Neural-network predictions for real and hypothetical materials (not simulated directly).

Calculations on the vanadium nitride (100)/1L tungsten disulfide contact with ML-r2SCAN+rVV10 with HSE06 band edges (remark: this method failed a lab check) yield an electron Schottky barrier of 0.30 eV.
Calculations on the nickel disilicide (111)/1L zirconium trisulfide contact with ML-r2SCAN+rVV10 with HSE06 band edges (remark: this method failed a lab check) yield an electron Schottky barrier of 0.12 eV.
Calculations on the nickel(100)/1L molybdenum ditelluride contact with ML-r2SCAN+rVV10 with HSE06 band edges (remark: this method failed a lab check) yield an electron Schottky barrier of 0.71 eV.
Calculations on the vanadium disulfide/1L bismuth oxybromide contact with ML-r2SCAN+rVV10 with HSE06 band edges (remark: this method failed a lab check) yield an electron Schottky barrier of 0.79 eV.
With ML-r2SCAN+rVV10 with HSE06 band edges, we obtain for the titanium(11$\bar{2}$0)/1L bismuth oxychloride contact (remark: this method failed a lab check) an electron Schottky barrier of 0.11 eV.
Calculations on the rhodium(100)/1L WSSe (Se side down) contact with ML-r2SCAN+rVV10 with HSE06 band edges (remark: this method failed a lab check) yield an electron Schottky barrier of 1.11 eV.
With ML-r2SCAN+rVV10 with HSE06 band edges, we obtain for the lead(110)/1L antimony telluride contact (remark: this method failed a lab check) an electron Schottky barrier of -0.25 eV.
With ML-r2SCAN+rVV10 with HSE06 band edges, we obtain for the arsenic(01$\bar{1}$2)/1L h-BN contact (remark: this method failed a lab check) an electron Schottky barrier of 3.27 eV.
Calculations on the Ti$_{3}$C$_{2}$Cl$_{2}$/1L molybdenum diselenide contact with ML-r2SCAN+rVV10 with HSE06 band edges (remark: this method failed a lab check) yield an electron Schottky barrier of 0.82 eV.
With ML-r2SCAN+rVV10 with HSE06 band edges, we obtain for the palladium(100)/1L germanium selenide contact (remark: this method failed a lab check) an electron Schottky barrier of 0.84 eV.
Calculations on monolayer MoS2 on AuIn2(111) with ML-r2SCAN+rVV10 with HSE06 band edges (remark: this method failed a lab check) yield an electron Schottky barrier of 0.42 eV.
With ML-r2SCAN+rVV10 with HSE06 band edges, we obtain for the hafnium ditelluride/1L platinum diselenide contact (remark: this method failed a lab check) an electron Schottky barrier of 0.80 eV.